Approximate values: calculated results with some random noise added.

In this work, the segregation energy from the bulk for the Se-doped a-Ti₀.₅₀Si₀.₅₀/Si contact (sample 8, dopant on Si site 13 in the film, coordination 6 Ti + 1 Si) at the approximate r²SCAN (VASP, unrelaxed, k points: 2) level is -2.34 eV.
Result for the Cu host with Tl solute at T = 650 K, approximate r²SCAN level, segregation energy at the deepest site: -1.27 eV.
For GaAs0.9375P0.0625/In0.25Al0.75P on GaAs(001), the electron barrier from the first layer into the second expected from approximate HSE06 + SOC is -0.21 eV.
The approximate r²SCAN value of the solute-vacancy binding energy (positive if they attract) for diffusion of Ta-site Mn via Ta vacancies in Ta (Im3̄m, bcc) is 0.2 eV.
With the approximate r²SCAN functional, the shift of the band offsets (Ge less Si0.25Ge0.75) for Sn in place of Ge or Si at the interface of Ge on Si0.25Ge0.75(001) (0.79×10¹⁴ per cm²) (remark: the alloy is an ordered stand-in) works out to 0.01 eV.
